| Formula | Theory | Remark | Result |
|---|---|---|---|
| amorphous Si66Ti27Ta7 oxide | ML-HSE06 hybrid DFT | a learned potential made the glass | predicted electronic band gap taking tail states into account 4.81 eV |
| amorphous Ge20Si10Sb5Se38S27 | ML-HSE06 hybrid DFT | a learned potential made the glass | predicted E_g excluding tail states 2.56 eV |
| amorphous Se oxynitride with 37% N | ML-HSE06 hybrid DFT | a learned potential made the glass | predicted electronic band gap taking tail states into account 3.15 eV |
| amorphous Te₀.₉₅Y₀.₀₅O₁.₆₄N₀.₂₂ | ML-r2SCAN meta-GGA | a learned potential made the glass | predicted electronic band gap taking tail states into account 2.14 eV |